Neural-network predictions (not first-principles results):

Calculations on the BaZn3O4 (001) surface in P21/m with ML-r2SCAN+U yield an ionization potential of 4.00 eV.
With ML-r2SCAN, we obtain for the HRhO2 (001) surface in P21 an ionization potential of 4.94 eV.